Properties predicted by machine learning for possibly hypothetical materials (not simulated directly):

[ML-r2SCAN] trigonal Ga3Ba3SbGe2O14 (P321, no. 150): αV/3 at 300 K = 6.8 ppm/K
[ML-r2SCAN+rVV10] ZrSiSe/1L GaTe contact: Wad (unrelaxed) = 0.28 J/m²
[ML-HSE06] LiGd14AsO24 (C2/c), Gd vacancy (remark: further charges may be stable): E(+1/0) - E_VBM = 1.01 eV
[ML-HSE06 + SOC] junction between In0.6875Al0.125Ga0.1875As and In0.25Al0.75As0.5625Sb0.4375, pseudomorphic on GaSb(001) (remark: this method failed a lab check): barrier height for electrons going from In0.6875Al0.125Ga0.1875As to In0.25Al0.75As0.5625Sb0.4375 = 0.97 eV
[ML-r2SCAN+rVV10] rhombohedral Bi2Ge3Te6 (R3m, no. 160), (10-14)-oriented surface: VBM depth below vacuum = 4.73 eV
[ML-r2SCAN] orthorhombic VCu2RbS4 (Ama2, no. 40): high-frequency dielectric constant = 5.42
[ML-r2SCAN] Ti4Be2FeGe2 (P-62m): estimated energy gap = 0.00 eV
[ML-r2SCAN] monoclinic Sc3Te2S2 (C2/m, no. 12) (remark: without LO-TO splitting): ω_max(Γ) = 310 cm-1